ML-r²SCAN gives B1 Ni6 Si1 Te2 in #166 a lowest plasmon of 18.3 eV.
ML-r²SCAN gives ordered Sn0.7Ge0.3 in #63 a lowest plasmon of 13.9 eV.
ML-r²SCAN gives Al11 Au4 La5 Zn1 in #6 a lowest plasmon of 13.2 eV.
ML-r²SCAN predicts that Al2 Ir2 Nd1 in #70 has a lowest plasmon of 15.4 eV.
ML-r²SCAN predicts that Ni1 Sr4 Zn3 in #156 has a lowest plasmon of 7.5 eV.
ML-r²SCAN predicts that Dy1 Ge1 Mn1 in #62 has a lowest plasmon of 15.6 eV.
ML-r²SCAN+rVV10 predicts that Ac6 Br1 Sb2 Se3 in #12 has a lowest plasmon of 1.8 eV.
ML-r²SCAN predicts that Ba1 Ca1 Pd10 Sb2 in #148 has a lowest plasmon of 10.3 eV.
ML-r²SCAN predicts that Ga1 Ge2 In3 Sc3 in #189 has a lowest plasmon of 13.9 eV.
ML-r²SCAN gives La1 Sb3 Zn2 in #191 a lowest plasmon of 13.6 eV.
ML-r²SCAN predicts that Pd2 Zn14 Zr3 in #29 has a lowest plasmon of 13.8 eV.
ML-r²SCAN predicts that Mg1 Ni1 Re2 V6 Y2 in #6 has a lowest plasmon of 15.3 eV.
ML-r²SCAN predicts that Cr6 Ga4 In1 Ni4 Sr5 in #123 has a lowest plasmon of 12.2 eV.
ML-r²SCAN gives Ir1 Ni1 Zn1 Zr1 in #119 a lowest plasmon of 14.9 eV.
ML-r²SCAN+rVV10 predicts that Dy1 Sc2 Te4 in #12 has a lowest plasmon of 15.8 eV.
ML-r²SCAN gives Ga2 Li3 in #166 a lowest plasmon of 9.2 eV.
ML-r²SCAN+rVV10 gives Sn1 Te3 in #63 a lowest plasmon of 15.6 eV.
ML-r²SCAN gives Co2 Si1 Zr1 in #225 a lowest plasmon of 18.2 eV.
ML-r²SCAN gives Au4 Sr1 Te1 in #216 a lowest plasmon of 10.9 eV.
ML-r²SCAN predicts that Y2Mg2Cu in Ibam has a lowest plasmon of 11.7 eV.
ML-r²SCAN gives Ga1 Ge1 Sr1 Zn2 in #107 a lowest plasmon of 13.1 eV.
ML-r²SCAN predicts that Ag1 Si1 Zr2 in #38 has a lowest plasmon of 15.3 eV.
ML-r²SCAN gives La1 Ni1 V1 in #74 a lowest plasmon of 12.1 eV.
ML-r²SCAN predicts that Ca2 Ge3 Ni4 Rh1 in #115 has a lowest plasmon of 14.8 eV.